Machine-learning estimates, not calculations

Formula	Symmetry	Case	Method	Result
germanium	-	nearest-neighbor pair of a Cl_i interstitial and substitutional Te on the Ge sublattice	ML-estimated HSE06	complex binding energy with E_F at the valence band's top -0.48 eV
diamond	-	Cl atom at an interstitial site beside Mg on the C site	estimated HSE06	energy lowering upon pairing, Mg_C(0) + Cl_i(+1) → Mg_C–Cl_i(+1) 4 eV
crystalline InGaZnO4, with Ga and Zn ordered in rows	-	Fe on In's site next to Nb on In's site	ML-predicted HSE06	binding energy (positive if they attract) (Fermi level at mid-gap) 0.1 eV
β-Si3N4	-	complex of substitutional O on the N sublattice and an extra, interstitial Cr atom	estimated HSE06	binding energy of the neutral pair 1.81 eV
wurtzite AlN	-	vacancy of Al next to interstitial N	ML-HSE06	energy gain upon v_Al(-1) + N_i(0) → v_Al–N_i(-1) 3.51 eV
alpha-quartz SiO2	-	F on O's site next to interstitial Fe	ML-estimated HSE06	binding energy (positive if they attract) (F_O(+1) + Fe_i(0) → F_O–Fe_i(+1)) 1.12 eV
rock-salt MgO	-	B on the Mg sublattice paired with P occupying one O site at nearest-neighbour distance	ML-estimated HSE06	energy released by the reaction B_Mg(+1) + P_O(-1) → B_Mg–P_O(0) 2.78 eV
cubic In2O3	-	complex of Mo replacing an In atom and Ti in place of one In atom	surrogate HSE06	pair binding energy for a Fermi level at the host's own trapped hole's level -0.76 eV
zinc-blende ZnSe	F-43m	substitutional P on the Se site paired with Cl at a site normally held by Se at nearest-neighbour distance	ML-HSE06	binding energy at E_F = the valence band's top -0.03 eV
fluorite CeO2	-	Hf_Ce-Ti_Ce complex	estimated HSE06	energy gain upon Hf_Ce(0) + Ti_Ce(-1) → Hf_Ce–Ti_Ce(-1) 0.22 eV
bulk 2H-WSe2	-	Ti on W's site next to a vacancy of W	ML-HSE06	pair binding energy for a Fermi level at the conduction band's bottom -0.72 eV
3C-SiC	F-43m	Te on C's site next to a vacancy of Si	ML-estimated HSE06	energy released by the reaction Te_C(+2) + v_Si(0) → Te_C–v_Si(+2) 2.91 eV
tetragonal SrTiO3	-	beryllium at a strontium site beside silver substituting for titanium	ML-HSE06	complex binding energy for total charge -3 0.36 eV
cubic GaP	-	complex of Sr replacing a Ga atom and an extra, interstitial Ni atom	surrogate HSE06	binding energy (positive if they attract) (Sr_Ga(-1) + Ni_i(+1) → Sr_Ga–Ni_i(0)) 0.69 eV
Si2N2O	Cmc21	As on O's site next to Cl on O's site	surrogate HSE06	reaction energy gain for As_O(+1) + Cl_O(+1) → As_O–Cl_O(+2) -0.19 eV
diamond cubic Si	-	Te-on-Si substitution in the first coordination shell of the Na_i defect	ML-estimated HSE06	binding energy when E_F lies at the valence band's top -0.74 eV
monoclinic HfO2	-	complex of Si on the Hf site and a Na atom at an interstitial site	ML-predicted HSE06	binding energy (positive if they attract) (Si_Hf(-2) + Na_i(+1) → Si_Hf–Na_i(-1)) 1.35 eV
wurtzite GaN	-	interstitial F next to interstitial N	estimated HSE06	binding energy of the complex formed via F_i(+1) + N_i(+1) → F_i–N_i(+2) 1.69 eV
β-Ga2O3	C2/m	Li on Ga's site next to a vacancy of Ga	ML-predicted HSE06	fixed-charge binding energy for Li_Ga(-2) + v_Ga(-2) → Li_Ga–v_Ga(-4) -0.81 eV
zinc-blende InP	-	complex of an extra, interstitial Cl atom and a Na atom at an interstitial site	surrogate HSE06	stabilization energy of the pair in Cl_i(+1) + Na_i(+1) → Cl_i–Na_i(+2) -0.06 eV
alpha-Al2O3	-	Ba occupying one Al site adjacent to a single Sn atom replacing Al	ML-HSE06	binding energy (positive if they attract) (between neutral defects) 5.12 eV
monoclinic ZrO2	-	one N atom in an interstitial position directly beside substitutional Ta on the Zr site	ML-predicted HSE06	defect-pair binding energy for Ta_Zr(+1) + N_i(-2) → Ta_Zr–N_i(-1) 0.68 eV
alpha-quartz GeO2	P3121	S at a site normally held by O as a nearest neighbour of Hf at a site normally held by Ge	ML-predicted HSE06	reaction energy gain for Hf_Ge(+1) + S_O(+2) → Hf_Ge–S_O(+3) 1.15 eV
bulk 2H-MoS2	-	Mg occupying one Mo site adjacent to the H interstitial	ML-predicted HSE06	binding energy, neutral complex from neutral partners 1.78 eV
BN	F-43m	F interstitial immediately neighbouring a vacancy on the B sublattice	ML-HSE06	energy lowering upon pairing, v_B(-3) + F_i(-1) → v_B–F_i(-4) -0.32 eV
cubic CdTe	-	N atom occupying a Te site paired with a Cu interstitial	ML-predicted HSE06	binding energy, neutral complex from neutral partners 2.08 eV
In0.5Ga0.5As, with In and Ga in alternate (001) planes (the real alloy is mostly random)	-	Co interstitial and the Zn_In substitutional defect on neighbouring sites	ML-predicted HSE06	association energy for Zn_In(-1) + Co_i(+1) → Zn_In–Co_i(0) 0.48 eV
rhombohedral LaAlO3	-	B_Al substitution next to Mo replacing an Al atom	ML-predicted HSE06	energy gain upon B_Al(0) + Mo_Al(-1) + e⁻ → B_Al–Mo_Al(-2) 0.29 eV
zinc-blende GaAs	F-43m	As_Ga-V_Ga pair	ML-estimated HSE06	neutral complex dissociation energy 1.97 eV
Hf0.5Zr0.5O2 in hafnia's polar orthorhombic form, with Hf and Zr in alternate (001) planes	-	complex of an interstitial H atom and P substituting for O at nearest-neighbour separation	ML-predicted HSE06	fixed-charge binding energy for P_O(+7) + H_i(+1) → P_O–H_i(+8) -0.65 eV
bixbyite Y2O3	-	complex of a Mn_Y substitution and a vacant yttrium site	surrogate HSE06	binding energy (positive if they attract) (Mn_Y(+1) + v_Y(+1) → Mn_Y–v_Y(+2)) 0.79 eV
wurtzite ZnO	-	interstitial Co atom in the first coordination shell of one Y atom in place of a host Zn atom	surrogate HSE06	pair binding energy for a Fermi level at the conduction band's bottom -0.51 eV